Estimates, from a fitted model

# ML-estimated thermal conductivity κ [W/m·K]; ML-estimated formation enthalpy [eV atom⁻¹]; ML-estimated highest zone-centre phonon frequency [cm⁻¹]; ML-estimated mean atomic volume [Å³]; ML-estimated θ_D [K]
Cd₂LiBa₂Sb₃: 1.25 -0.79 247 31 204
BaS₃C: 1.08 -1.13 1167 24 206
Mn2Ge: 7.0 -0.18 292 13.6 360
CrSbS₂O: 1.78 -1.01 553 17.6 298
CdCu: 167 -0.04 163 15.7 231
NaLuMo₂O₈: 2.81 -2.51 910 13.0 333
Rb3Sr2F7: 1.74 -3.55 315 21 274
Cs₆Sb₈Se₉S₆: 0.56 -0.71 307 33 138
Cr₃CuO₈: 3.58 -1.68 913 11.9 428
orthorhombic Li₄Ba₃P₄ (Immm, no. 71): 2.27 -1.04 394 23 326
Sn₉Tb₅Li₂: 12.2 -0.68 246 25 237
Fe₃Se₄Cl: 2.54 -0.46 329 21 207
Tc3P4: 12.5 -0.55 485 14.2 508
Cu0.18Zr0.2Hf0.8Se2 (P-3m1): 1.18 -1.36 249 23 212
Rb₃Sb₄Ho₃: 1.29 -0.87 169 37 165
FeYbSi₂O₇: 4.83 -3.01 1054 11.5 519
AuHgIn: 40.5 -0.15 134 21 138
PrY3Te6: 0.92 -1.64 185 32 207
TlBrO: 0.89 -0.76 571 24 138
MnBi₁.₈₅Tl₀.₁₅Te₄: 1.14 -0.28 150 32 156
MgSb: 2.90 -0.37 243 27 248
NbAgSr₃O₆: 0.99 -2.76 755 14.8 368
CoTmP: 4.96 -1.16 366 15.8 346
K2NaBi3Se6: 0.63 -0.75 172 29 188
Ga₀.₀₈B₀.₉₂N: 43.9 -1.23 1373 8.4 1147
Nb₂Ta₂Ca₅S₁₅: 0.86 -1.60 424 21 310
Zn₃I₇Cl₃: 0.85 -0.69 280 37 107
K3AgTe2: 1.09 -0.97 172 40 142
Si0.22Ca0.78Se: 1.79 -1.79 331 25 288
FeGa₂: 3.23 -0.16 285 13.7 401
YbNSb: 4.62 -1.01 505 19.7 225
Bi₃NaSeO₄: 1.02 -1.22 542 18.8 201